# Machine-learning estimates (not simulated directly)

We ran ML-r2SCAN with spin–orbit coupling on Fr6CsHg4RhCl18 (space group Cm) and found that its spin splitting of the conduction band is 0.1 meV. When Ti3Ta2Ge6 (space group Cmmm) is calculated with ML-r2SCAN, the energy of the lowest plasmon mode is 19.0 eV.